Surrogate-model predictions

When a complex of sulfur replacing a nitrogen atom and a silicon vacancy in β-Si3N4 is calculated with ML-predicted HSE06 (remark: shallow levels aren't counted), the transition level above valence band (+2/+1) is 0.11 eV.
When one Be atom in an interstitial position and an interstitial Li atom side by side in diamond is calculated with surrogate HSE06 (remark: shallow levels aren't counted), the transition level above valence band (+2/+1) is 1.61 eV.
We ran ML-HSE06 on Br on O's site next to Y on Al's site in α-Al2O3 (remark: shallow levels aren't counted) and found that its +2/+1 charge-state transition energy above the VBM is 0.48 eV.
We ran ML-predicted HSE06 on Si at a N site paired with Y at an Al site in 2H-AlN (remark: shallow levels aren't counted) and found that its E(0/-1) − E_VBM is 2.83 eV.
We ran ML-HSE06 on the W_Ga-O_i pair in zinc-blende GaP (F-43m) (remark: shallow levels aren't counted) and found that its thermodynamic charge transition level (+2/+1) from the valence band is 0.47 eV.
We ran estimated HSE06 on the first-neighbour pair formed by the Ni interstitial and the N vacancy in bulk hexagonal BN (remark: shallow levels aren't counted) and found that its transition level above valence band (0/-1) is 4.22 eV.
When the Te_O substitutional defect with K on the Sn sublattice as its nearest neighbour in litharge-type SnO is calculated with ML-predicted HSE06 (remark: shallow levels aren't counted), the transition level for +1/0 relative to the VBM is 0.31 eV.
We ran estimated HSE06 on the N_O-Cu_i pair in HfZrO4 (Pc) (an ordered alloy) (remark: shallow levels aren't counted) and found that its 0/-2 charge-state transition energy above the VBM is 5.02 eV.
We ran ML-estimated HSE06 on a nearest-neighbor pair of an extra, interstitial Li atom and N at an O site in rutile SnO2 (remark: shallow levels aren't counted) and found that its transition level above valence band (+5/+1) is 0.5 eV.
When lutetium substituting for zirconium paired with titanium replacing a zirconium atom in monoclinic ZrO2 is calculated with estimated HSE06 (remark: shallow levels aren't counted), the -1/-2 ionization level above the VBM is 3.99 eV.
When the 1NN complex of the Mn interstitial with Si occupying one Sc site in cubic Sc2O3 (Ia-3) is calculated with ML-estimated HSE06 (remark: shallow levels aren't counted), the transition level above valence band (0/-1) is 5 eV.
When substitutional tungsten on the hafnium sublattice paired with a sodium interstitial in HfO2 (Pca21) is calculated with surrogate HSE06 (remark: shallow levels aren't counted), the +3/+2 level, VBM-referenced is 2.89 eV.
We ran ML-estimated HSE06 on the nearest-neighbour configuration of the Ba-on-Si substitution and one Zn atom in place of a host Si atom in α-quartz SiO2 (remark: shallow levels aren't counted) and found that its thermodynamic -1/-2 level above the valence band is 3.38 eV.
When Hf substituting for Ga paired with a vacancy on the Ga site in wurtzite GaN is calculated with ML-HSE06 (remark: shallow levels aren't counted), the location of ε(+1/0) above the valence band edge is 0.79 eV.
We ran ML-predicted HSE06 on Na replacing a Zn atom beside Mo replacing a Zn atom in ZnTe (F-43m) (remark: shallow levels aren't counted) and found that its 0/-1 charge-state transition energy above the VBM is 0.96 eV.
When the first-neighbour pair formed by the N_Ge substitutional defect and the Cl-on-Ge substitution in diamond-cubic Ge is calculated with ML-predicted HSE06 (remark: shallow levels aren't counted), the +2/+1 level, VBM-referenced is 0.44 eV.
We ran ML-predicted HSE06 on the 1NN complex of the P_O substitutional defect with a single Sc atom replacing Mg in rock-salt MgO (remark: shallow levels aren't counted) and found that its transition level above valence band (+6/+4) is 0.16 eV.
When the nearest-neighbour pair of substitutional Sr on the Ge site and Mg on the Ge sublattice in rutile GeO2 is calculated with surrogate HSE06 (remark: shallow levels aren't counted), the 0/-1 level relative to the VBM is 1.44 eV.
When an oxygen interstitial beside a vacancy on the zinc site in InGaZnO4 (P2/m) (an ordered alloy) is calculated with ML-HSE06 (remark: shallow levels aren't counted), the transition level above valence band (+1/0) is 0.88 eV.
When an interstitial Cr atom adjacent to the O_Cu substitutional defect in cuprite Cu2O is calculated with ML-HSE06 (remark: shallow levels aren't counted), the thermodynamic charge transition level (+1/0) from the valence band is 1.34 eV.
We ran ML-estimated HSE06 on I on S's site next to Mg on Mo's site in molybdenite (MoS2) (P63/mmc) (remark: shallow levels aren't counted) and found that its position of the -1/-2 level above the VBM is 0.67 eV.
When the Ga-on-O substitution as a nearest neighbour of Ti substituting for Si in orthorhombic Si2N2O is calculated with surrogate HSE06 (remark: shallow levels aren't counted), the location of ε(0/-1) above the valence band edge is 3.28 eV.
We ran ML-predicted HSE06 on a single Hf interstitial and Mg occupying one Hf site side by side in hafnon (HfSiO4) (remark: shallow levels aren't counted) and found that its -1/-2 level, VBM-referenced is 6.51 eV.
We ran ML-estimated HSE06 on a single Mn interstitial immediately neighbouring Cu at a site normally held by Si in ZrSiO4 (I41/amd) (remark: shallow levels aren't counted) and found that its ε(0/-1) referenced to the valence band edge is 3.36 eV.